Estimates for ideal, clean interfaces

NbN(10-10) [P-6m2]/PdSi(011) [Pnma] / estimated r²SCAN+rVV10 / work per unit area to separate the interface into two free surfaces: 1.57 J m⁻²
WS2(0001) [P63/mmc]/AgI(111)B [F-43m] / estimated r²SCAN+rVV10 / work per unit area to separate the interface into two free surfaces: 0.21 J m⁻²
Mo3Al2C(100) [P4132]/LaSn3(100) [Pm-3m] / estimated r²SCAN+rVV10 / work per unit area to separate the interface into two free surfaces: 2.74 J m⁻²
Zr2Ni(110) [I4/mcm]/Er(0001) [P63/mmc] / estimated r²SCAN+rVV10 / work per unit area to separate the interface into two free surfaces: 3.04 J m⁻²
Cr2AlC(0001) [P63/mmc]/Pt2Si3(0001) [P63/mmc] / estimated r²SCAN+rVV10 / work per unit area to separate the interface into two free surfaces: 4.29 J m⁻²
V(110) [Im-3m]/BaB2O4(11-20) [R3c] / estimated r²SCAN+rVV10 (remark: this method failed a lab check: work of separation) / work per unit area to separate the interface into two free surfaces: 1.22 J m⁻²
Ti2O(10-10) [P-3m1]/Nb(110) [Im-3m] / estimated r²SCAN+rVV10 / work per unit area to separate the interface into two free surfaces: 4.43 J m⁻²
Fm-3m HfB12(111) on Pnnm OsAs2(010) / estimated r²SCAN+rVV10 (remark: this method failed a lab check: work of separation) / work per unit area to separate the interface into two free surfaces: 2.89 J m⁻²
HfTe2(0001) [P-3m1]/AuSn4(001) [Ccce] / estimated r²SCAN+rVV10 / work per unit area to separate the interface into two free surfaces: 0.42 J m⁻²
ScGe(111) [Cmcm]/Ta2Te3(20-1) [C2/m] / estimated r²SCAN+rVV10 / work per unit area to separate the interface into two free surfaces: 0.67 J m⁻²
Pm-3m ScPt3(111) on R-3m SnSb2Te4(0001) / estimated r²SCAN+rVV10 (remark: this method failed a lab check: work of separation) / work per unit area to separate the interface into two free surfaces: 1.5 J m⁻²
WB(001) [I41/amd]/NaF(100) [Fm-3m] / estimated r²SCAN+rVV10 (remark: this method failed a lab check: work of separation) / work per unit area to separate the interface into two free surfaces: 0.71 J m⁻²
Fd-3m Ge(100) on Fdd2 Sr3P4(110) / estimated r²SCAN+rVV10 / work per unit area to separate the interface into two free surfaces: 1.18 J m⁻²
BaO2(001) [I4/mmm]/KI(100) [Fm-3m] / estimated r²SCAN+rVV10 / work per unit area to separate the interface into two free surfaces: 0.26 J m⁻²
Pnnm PtGe2(110) on F-43m BeSe(110) / estimated r²SCAN+rVV10 (remark: this method failed a lab check: work of separation) / work per unit area to separate the interface into two free surfaces: 0.39 J m⁻²
ZrPtGe(101) [Pnma]/Ti3Ge(101) [I-4] / estimated r²SCAN+rVV10 / work per unit area to separate the interface into two free surfaces: 3.78 J m⁻²
Pm-3m TaIr3(100) on I4/mcm Hf2Si(211) / estimated r²SCAN+rVV10 / work per unit area to separate the interface into two free surfaces: 5.66 J m⁻²
Nb2Se(100) [C2/m]/BaZnF4(010) [Cmc21] / estimated r²SCAN+rVV10 (remark: this method failed a lab check: work of separation) / work per unit area to separate the interface into two free surfaces: 0.51 J m⁻²
Fm-3m Rh2P(100) on Pbam Ru5Si3(010) / estimated r²SCAN+rVV10 / work per unit area to separate the interface into two free surfaces: 4.54 J m⁻²
ZrGe2(010) [Cmcm]/NbAu2(10-11) [P6/mmm] / estimated r²SCAN+rVV10 / work per unit area to separate the interface into two free surfaces: 3.02 J m⁻²
Hf5Si3(10-10) [P63/mcm]/GaP(110) [F-43m] / estimated r²SCAN+rVV10 (remark: this method failed a lab check: work of separation) / work per unit area to separate the interface into two free surfaces: 2.71 J m⁻²
WC(10-11) [P-6m2]/Zr3O(10-11) [R-3c] / estimated r²SCAN+rVV10 / work per unit area to separate the interface into two free surfaces: 3.77 J m⁻²
Fdd2 Y3Ge5(001) on R-3m KLaS2(10-14) / estimated r²SCAN+rVV10 (remark: this method failed a lab check: work of separation) / work per unit area to separate the interface into two free surfaces: 0.61 J m⁻²
CdSe(0001)A [P63mc]/BN(0001) [P63/mmc] / estimated r²SCAN+rVV10 / work per unit area to separate the interface into two free surfaces: 0.21 J m⁻²
P4/mmm PdHg(101) on Fm-3m KI(110) / estimated r²SCAN+rVV10 (remark: this method failed a lab check: work of separation) / work per unit area to separate the interface into two free surfaces: 0.54 J m⁻²
Si3N4(10−10) (α-silicon nitride type) covered by Sc(0001) / estimated r²SCAN+rVV10 (remark: this method failed its lab check) / reversible work per unit area to separate the interface into two free surfaces: 3.6 J m⁻²
Nb(110) [Im-3m]/Li2Te(111) [Fm-3m] / estimated r²SCAN+rVV10 (remark: this method failed a lab check: work of separation) / work per unit area to separate the interface into two free surfaces: 0.88 J m⁻²
Cu(100) [Fm-3m]/Nb5Te4(110) [I4/m] / estimated r²SCAN+rVV10 / work per unit area to separate the interface into two free surfaces: 1.53 J m⁻²
Pm-3m HfRu(110) on I4/m Zr5Te4(110) / estimated r²SCAN+rVV10 / work per unit area to separate the interface into two free surfaces: 1.99 J m⁻²
Sn(101) [I41/amd]/Bi2O2Te(101) [I4/mmm] / estimated r²SCAN+rVV10 (remark: this method failed a lab check: work of separation) / work per unit area to separate the interface into two free surfaces: 0.59 J m⁻²
Li2Te(111) [Fm-3m]/Mg2Ge(111) [Fm-3m] / estimated r²SCAN+rVV10 / work per unit area to separate the interface into two free surfaces: 1 J m⁻²
NbPd3(101) [I4/mmm]/HoRh(100) [Pm-3m] / estimated r²SCAN+rVV10 / work per unit area to separate the interface into two free surfaces: 4.72 J m⁻²